Y3TiBe6Al (Cmcm), (010) surface by ML-r2SCAN meta-GGA -> work function Φ 2.88 eV